Provenance: each value below was estimated by a machine-learned model emulating the named method, and none was calculated or measured. Some random noise has been added.

If you need the binding energy (positive if they attract) (between neutral defects) for a vacant O site paired with F at an interstitial site in α-quartz GeO<sub>2</sub> (No. 152), estimated HSE06 hybrid DFT gives about 5.9 eV.
With estimated HSE06 hybrid DFT, the E_bind (neutral pair from neutral constituents, isolated defects minus complex) for the complex formed by a H atom occupying an O lattice site and an Ag atom occupying a Sn lattice site in cassiterite (SnO2) is 1.2 eV.
Density functional theory with estimated HSE06 hybrid DFT puts the E_bind (neutral defects, energy released on pairing) for Na on In's site next to Ta on In's site in bixbyite In2O3 (Ia-3) at 4.0 eV.
Estimated HSE06 hybrid DFT | interstitial chromium paired with interstitial boron in m-HfO2 | pairing energy for neutral pair from neutral constituents (> 0 is attractive) | 1.47 eV
For a system consisting of Te on O's site next to interstitial Hf in monoclinic HfO2 (P21/c), the estimated HSE06 hybrid DFT binding energy (positive if they attract) (between neutral defects) is 0.1 eV.
Density functional theory with estimated HSE06 hybrid DFT puts the binding energy of the complex (positive means attraction) for neutral defects for the Cu_{Be}–Ag_{i} center in wurtzite beryllium monoxide at 7.00 eV.
Estimated HSE06 hybrid DFT predicts the binding energy (drop in energy from two distant neutral defects to one neutral pair) for a single gold adatom adjacent to phosphorus substituting for S in 1L-WS2 to be 1.80 eV.
The estimated HSE06 hybrid DFT number for the complex binding energy for neutral pair from neutral constituents (positive if bound) of the complex formed by C at the Ge position and the Sc interstitial in quartz-type germanium oxide is 1.7 eV.
The estimated HSE06 hybrid DFT number for the association energy for neutral pair from neutral constituents (isolated defects minus complex) of the sodium–nitrogen complex (NaMo–NS) in 2H-molybdenum disulfide (P6_3/mmc, #194) is 0.79 eV.
